Estimates for ideal, clean interfaces

Compound & Theory & Remark & Ideal work of separation [J/m²] \\
\hline
L21 Co₂FeAl (110) on top of trirutile Bi₂MgO₆ (110) & ML-r2SCAN+rVV10 & this method failed a lab check: work of separation & 4.94 \\
tetragonal InGaSb₂ (100) [zincblende (110)] on top of antiperovskite Sr₃BiN (100) & ML-r2SCAN+rVV10 & - & 0.98 \\
Fm-3m Li3Sb(111) on Fm-3m Mg2Sn(111) & ML-r2SCAN+rVV10 & - & 1.16 \\
A15 Nb₃Au (110) on top of L12 ThRh₃ (110) & ML-r2SCAN+rVV10 & - & 5.56 \\
Na₂O (111) (antifluorite structure) covered by Ag (111) & ML-r2SCAN+rVV10 & this method failed a lab check: a work of adhesion's change between two substrates & 0.55 \\
hexagonal NbSi₂ (101̄0) on top of rutile IrO₂ (110) & ML-r2SCAN+rVV10 & - & 3.79 \\
orthorhombic BaCO₃ (101) on top of scheelite-type SrZnF₄ (001) & ML-r2SCAN+rVV10 & - & 0.78 \\
C-type Pr₂O₃ (110) on top of perovskite GdScO₃ (100) & ML-r2SCAN+rVV10 & - & 1.69 \\
hexagonal YGa₂ (101̄1) on top of fcc Co (111) & ML-r2SCAN+rVV10 & - & 3.17 \\
Fm-3m Pd(110) on Pnma LaScO3(100) & ML-r2SCAN+rVV10 & this method failed a lab check: work of separation & 1.6 \\
fcc Pb (100) on top of tetragonal MoO₂ (001) & ML-r2SCAN+rVV10 & - & 1.11 \\
hexagonal Zr₅Si₃ (0001) on top of cubic LaH₂ (111) & ML-r2SCAN+rVV10 & - & 1.91 \\
hexagonal LiPd (0001) on top of monoclinic HfS₃ (001) & ML-r2SCAN+rVV10 & this method failed a lab check: work of separation & 2.06 \\
orthorhombic Nb₂B₃ (010) on top of cubic Ca₃SnO (110) & ML-r2SCAN+rVV10 & this method failed a lab check: work of separation & 1.32 \\
L12 ScRh₃ (110) on top of hexagonal WN (101̄2) & ML-r2SCAN+rVV10 & - & 4.94 \\
orthorhombic AlInN₂ (100) [wurtzite (11-20)] on top of rhombohedral CaCN₂ (011̄2) & ML-r2SCAN+rVV10 & - & 0.97 \\